Approximate values: calculated results with some random noise added.

When a substitutional S impurity (Ge or Si site) at the Ge-on-Si(110) interface (sheet concentration of 0.8×10¹⁴ atoms/cm²) is treated with approximate r2SCAN, the energy of segregation from the germanium interior to the interface is 0.0 eV.
Checked the approximate HSE06 segregation energy E_seg from the GaN interior for Zn in place of Al or Ga at the interface of AlN on GaN(0001) (2.85×10¹⁴ per cm²) and got -0.10 eV.
Approximate r2SCAN puts the segregation energy E_seg from the GaAs interior for Mg substituting for Ga or In at the In0.25Ga0.75As/GaAs(001) interface (sheet concentration of 1.56×10¹⁴ atoms/cm²) at -0.3 eV.
Within the approximate r2SCAN approximation, the segregation energy E_seg from the Si0.5Ge0.5 interior for S in place of Ge or Si at the interface of Si0.5Ge0.5 on Ge(001) (1.55×10¹⁴ per cm²) (remark: the alloy is an ordered stand-in) takes the value 0.04 eV.
For Sb substituting for As or P at the In0.5Ga0.5P/GaAs(001) interface (sheet concentration of 1.56×10¹⁴ atoms/cm²), the segregation energy E_seg from the In0.5Ga0.5P interior at the approximate HSE06 level of theory is -0.2 eV.
For Tl substituting for Ge or Si at the Si0.75Ge0.25/Si(110) heterointerface (sheet concentration of 1.19×10¹⁴ atoms/cm²) (remark: the alloy is an ordered stand-in), approximate HSE06 gives the segregation energy E_seg from the Si0.75Ge0.25 interior as 0.03 eV.
With exchange and correlation described by approximate HSE06, the segregation energy E_seg from the Si0.5Ge0.5 interior for Se substituting for Ge or Si at the Si0.5Ge0.5/Si(111) heterointerface (sheet concentration of 1.95×10¹⁴ atoms/cm²) (remark: the alloy is an ordered stand-in) is -0.02 eV.
With the approximate r2SCAN functional, the segregation energy E_seg from the Si0.5Ge0.5 interior for Sb substituting for Ge or Si at the Si0.5Ge0.5/Si(111) heterointerface (sheet concentration of 1.95×10¹⁴ atoms/cm²) (remark: the alloy is an ordered stand-in) works out to -0.08 eV.
For a system consisting of Fe in place of Ga or In at the interface of In0.25Ga0.75As on GaAs(001) (1.56×10¹⁴ per cm²), the approximate HSE06 segregation energy E_seg from the GaAs interior is -0.10 eV.
As for InAs on (001) GaSb with P substitution for Sb at the interface (sheet concentration of 1.33×10¹⁴ atoms/cm²), the segregation energy E_seg from the GaSb interior with approximate HSE06 comes out at about -0.14 eV.
In the approximate HSE06 description of Cd replacing Al, Ga or In at the interface of In0.5Al0.5As grown on (001) In0.5Ga0.5As (sheet concentration of 1.44×10¹⁴ atoms/cm²), the segregation energy E_seg from the In0.5Ga0.5As interior is about 0.04 eV.
The approximate r2SCAN functional places the energy of segregation from the germanium interior to the interface for S in place of Ge or Si at the interface of Si0.5Ge0.5 on Ge(001) (0.78×10¹⁴ per cm²) (remark: the alloy is an ordered stand-in) at -0.19 eV.
We report the approximate HSE06 energy of segregation from the germanium interior to the interface for the Ge/Si(110) heterojunction with O incorporated interstitially at the interface (sheet concentration of 1.59×10¹⁴ atoms/cm²) as about -1.64 eV.
Within approximate r2SCAN, the segregation energy E_seg from the Si0.5Ge0.5 interior for Al in place of Ge or Si at the interface of Si0.5Ge0.5 on Si(110) (0.6×10¹⁴ per cm²) (remark: the alloy is an ordered stand-in) comes to 0.0 eV.
Going by approximate r2SCAN, the segregation energy E_seg from the Si0.5Ge0.5 interior for Be substituting for Ge or Si at the Si0.5Ge0.5/Si(110) heterointerface (sheet concentration of 1.19×10¹⁴ atoms/cm²) (remark: the alloy is an ordered stand-in) should be 0.06 eV.
In the case of Sc substituting for Al or In at the In0.5Al0.5As/InP(001) interface (sheet concentration of 0.72×10¹⁴ atoms/cm²), the segregation energy E_seg from the In0.5Al0.5As interior from approximate r2SCAN is about -0.15 eV.
